Predictions of a model fitted to DFT for possibly hypothetical materials (not first-principles results):

When RbNaNb2O6 (rubidium sodium niobium oxide) [Pmma] (absolute temperature 300 K) is calculated with ML-r2SCAN, the lattice contribution to thermal conductivity in the isotopically pure limit is 3.5 W m⁻¹ K⁻¹.
We ran ML-r2SCAN on Cd2PdBr8 [C2/m] (at 300 K) and found that its lattice contribution to thermal conductivity in the isotopically pure limit is 0.63 W m⁻¹ K⁻¹.
When CaMg2Sb2 [P-3m1] is calculated with ML-r2SCAN, the isotopically pure average lattice thermal conductivity at 300 K (r2SCAN, BTE) is 5.7 W m⁻¹ K⁻¹.
When Cd4O3(OH)2 [P-3m1] is calculated with ML-r2SCAN+rVV10, the isotopically pure average lattice thermal conductivity at 300 K (r2SCAN, BTE) is 4.8 W m⁻¹ K⁻¹.
When La2GaAlO6 [R-3] (temperature: 300) is calculated with ML-r2SCAN, the isotopically pure average lattice thermal conductivity at 300 K (r2SCAN, BTE) is 4.5 W m⁻¹ K⁻¹.
When VCu3Te2S2 [Cmm2] (temperature: 300) is calculated with ML-r2SCAN, the isotopically pure average lattice thermal conductivity at 300 K (r2SCAN, BTE) is 7.3 W m⁻¹ K⁻¹.
We ran ML-r2SCAN on Al3CoTeO9 [P321] (temperature: 300) and found that its isotopically pure average lattice thermal conductivity at 300 K (r2SCAN, BTE) is 24.9 W m⁻¹ K⁻¹.
When Fe4WO2F10 [P21/c] (at 300 K) is calculated with ML-r2SCAN+U+rVV10, the lattice contribution to thermal conductivity in the isotopically pure limit is 2.92 W m⁻¹ K⁻¹.
We ran ML-r2SCAN on gamma-lithium metaborate (absolute temperature 300 K) and found that its lattice contribution to thermal conductivity in the isotopically pure limit is 38 W m⁻¹ K⁻¹.
We ran ML-r2SCAN+U on FeAu3O6 (iron gold oxide) [C2/m] (absolute temperature 300 K) and found that its lattice contribution to thermal conductivity in the isotopically pure limit is 18.7 W m⁻¹ K⁻¹.
We ran ML-r2SCAN on Na2La2Se3S [Cm] (absolute temperature 300 K) and found that its lattice contribution to thermal conductivity in the isotopically pure limit is 1.69 W m⁻¹ K⁻¹.
When KZnH3 (potassium zinc hydride) [P6_3/mmc] (temperature: 300) is calculated with ML-r2SCAN, the isotopically pure average lattice thermal conductivity at 300 K (r2SCAN, BTE) is 3.6 W m⁻¹ K⁻¹.
When HgGeF6 [R-3] (absolute temperature 300 K) is calculated with ML-r2SCAN, the lattice contribution to thermal conductivity in the isotopically pure limit is 1.81 W m⁻¹ K⁻¹.
When Mn4P6ON12 [I-43m] (absolute temperature 300 K) is calculated with ML-r2SCAN, the lattice contribution to thermal conductivity in the isotopically pure limit is 30.2 W m⁻¹ K⁻¹.
We ran ML-r2SCAN on LiZnNbO4 [P4322] (at 300 K) and found that its lattice contribution to thermal conductivity in the isotopically pure limit is 4.6 W m⁻¹ K⁻¹.
When ZnAuF3 (zinc gold fluoride) [Pc] (absolute temperature 300 K) is calculated with ML-r2SCAN, the lattice contribution to thermal conductivity in the isotopically pure limit is 1.80 W m⁻¹ K⁻¹.
We ran ML-r2SCAN+U on CaCo2O4 (calcium cobalt oxide) [P2_1/m] (absolute temperature 300 K) and found that its lattice contribution to thermal conductivity in the isotopically pure limit is 30.7 W m⁻¹ K⁻¹.
We ran ML-r2SCAN on iron microcline (FeKSi3O8) and found that its isotopically pure average lattice thermal conductivity at 300 K (r2SCAN, BTE) is 1.85 W m⁻¹ K⁻¹.
When KCuF5 [Immm] (at 300 K) is calculated with ML-r2SCAN, the lattice contribution to thermal conductivity in the isotopically pure limit is 1.66 W m⁻¹ K⁻¹.
When ZnVO3 (zinc vanadium oxide) [C2/c] (absolute temperature 300 K) is calculated with ML-r2SCAN+U, the lattice contribution to thermal conductivity in the isotopically pure limit is 3.8 W m⁻¹ K⁻¹.
When MnTe2O5 [C2/c] (at 300 K) is calculated with ML-r2SCAN+rVV10, the lattice contribution to thermal conductivity in the isotopically pure limit is 2.14 W m⁻¹ K⁻¹.
We ran ML-r2SCAN on AlScB2N4 [R-3m] (temperature: 300) and found that its isotopically pure average lattice thermal conductivity at 300 K (r2SCAN, BTE) is 51 W m⁻¹ K⁻¹.
When IrLu4Ge2O12 [C2/m] (temperature: 300) is calculated with ML-r2SCAN, the isotopically pure average lattice thermal conductivity at 300 K (r2SCAN, BTE) is 10.5 W m⁻¹ K⁻¹.
When Cs2BeGeTe4 [C2/c] is calculated with ML-r2SCAN+rVV10, the isotopically pure average lattice thermal conductivity at 300 K (r2SCAN, BTE) is 0.41 W m⁻¹ K⁻¹.
When In2Sr3BrClO5 [P2_1/m] (absolute temperature 300 K) is calculated with ML-r2SCAN, the lattice contribution to thermal conductivity in the isotopically pure limit is 2.42 W m⁻¹ K⁻¹.
When Bi2NiCo5LuP8O34 [I4mm] (absolute temperature 300 K) is calculated with ML-r2SCAN+U, the lattice contribution to thermal conductivity in the isotopically pure limit is 2.14 W m⁻¹ K⁻¹.
When Sc2MoO6 (scandium molybdenum oxide) [P4_2/mnm] (absolute temperature 300 K) is calculated with ML-r2SCAN, the lattice contribution to thermal conductivity in the isotopically pure limit is 6.7 W m⁻¹ K⁻¹.
We ran ML-r2SCAN on BaGa4Se7 [Pmn21] (temperature: 300) and found that its isotopically pure average lattice thermal conductivity at 300 K (r2SCAN, BTE) is 0.65 W m⁻¹ K⁻¹.
When RbMgCrF6 (rubidium magnesium chromium fluoride) [P321] (absolute temperature 300 K) is calculated with ML-r2SCAN+U, the lattice contribution to thermal conductivity in the isotopically pure limit is 1.92 W m⁻¹ K⁻¹.
We ran ML-r2SCAN on CaZrLa2O6 [I-42d] (absolute temperature 300 K) and found that its lattice contribution to thermal conductivity in the isotopically pure limit is 2.39 W m⁻¹ K⁻¹.
We ran ML-r2SCAN on K7Si6Te12I [R3m] (temperature: 300) and found that its isotopically pure average lattice thermal conductivity at 300 K (r2SCAN, BTE) is 0.259 W m⁻¹ K⁻¹.
When SrCuTe2O6 [C2/c] (absolute temperature 300 K) is calculated with ML-r2SCAN, the lattice contribution to thermal conductivity in the isotopically pure limit is 2.36 W m⁻¹ K⁻¹.